Formula; Space group; Case; Theory; Remark; Result
a-Zr0.43Al0.33La0.24Ox; -; -; ML-r²SCAN+rVV10; a learned potential made the glass; density (d) 5.08 g cm⁻³
As6Co4TiZr5; No. 38; -; ML-r2SCAN; -; formation energy -0.90 eV per atom
bilayer In2Te5; -; -; ML-r²SCAN+rVV10; this method failed a lab check; work of separation 0.283 J/m²
Sn in Ru at 500 K; -; -; ML-r2SCAN; -; Gibbs free energy of grain boundary segregation -0.70 eV
CuSbSe; No. 62; (100) facet; ML-r2SCAN; -; E_ads of HCOO (r2SCAN) -0.62 eV
NiO8Tc2; No. 164; -; ML-r²SCAN+U and HSE06; -; ε_inf 3.43
BeCd3Te4; No. 121; (110) facet; ML-r²SCAN+D4; -; ionization potential 5.56 eV
LaCrO3(110) (Pnma)/La2Pd2O5(100) (P4_2/m) interface, fit 2; -; -; ML-r²SCAN+rVV10 with HSE06 band edges; -; barrier height for holes going from LaCrO3 to La2Pd2O5 -0.24 eV